Surrogate-model predictions for known or invented materials

Calculations on POCl3 (Pnma) with ML-r2SCAN+rVV10 yield a first-order pressure coefficient of the electronic gap of -5 meV/GPa.
With ML-HSE06, we obtain for GeSi3Se8 (Cc) a predicted min. direct gap of 2.44 eV.
Calculations on Te4As4SeS (P21) with ML-r2SCAN+D4 yield a modulus of elasticity in tension of 27.7 GPa.
Calculations on tetragonal YSi2 (103)/monoclinic B4C (010) with ML-r2SCAN+rVV10 yield an interface dipole (ID) of 0.10 eV.
Calculations on VP2S8 (P-4n2) with ML-r2SCAN with spin–orbit coupling yield a spin-orbit-induced spin splitting in the valence band of 0.02 meV.
Calculations on F-43m AlAs(111)A on P-3m1 CaMg2Sb2(0001), fit 3 with ML-r2SCAN+rVV10 yield a minimum atom–atom distance between film and substrate of 2.63 angstrom.
With ML-r2SCAN, we obtain for Ce7Th7ZnO29 (P4/mmm) a first-order pressure coefficient of the electronic gap of 10 meV/GPa.
With ML-r2SCAN+rVV10, we obtain for Ra4Ba12Te6Se7O3 (P-1) a predicted dE_g/d ln V of 1.36 eV.
Calculations on P63/mmc Nb2AlC(0001) on P63mc AlN(10-10) with ML-r2SCAN+rVV10 with HSE06 band edges (remark: this method failed a lab check) yield a hole barrier height of 3.20 eV.
Calculations on Al2InPt3 (P4/mmm) with ML-r2SCAN yield a spectral reflectance R(λ) at 450 nm of 51.3 %.
Calculations on a (302)-oriented surface of SrGe (Pnma) with ML-r2SCAN yield an isotropic part of the surface stress tensor (positive for tension) of 0.82 N/m.
With ML-r2SCAN, we obtain for Mn8Nb3Ti (P1) a predicted SOC-corrected band gap of 0.00 eV.
With ML-r2SCAN, we obtain for ZnRhFeTl (F-43m) a root-mean-square Fermi velocity of 5.01 ×10⁵ m/s.
With ML-r2SCAN, we obtain for Ru2GeN (Cmcm) a DOS at the Fermi level of 0.408 per eV per atom.
With ML-r2SCAN, we obtain for SnCu2Co2Fe9Zn (R-3m) a transverse speed of sound of 2.80 km s⁻¹.
Calculations on Zn6Au2La (Immm) with ML-r2SCAN yield a spectral reflectance R(λ) at 650 nm of 69.4 %.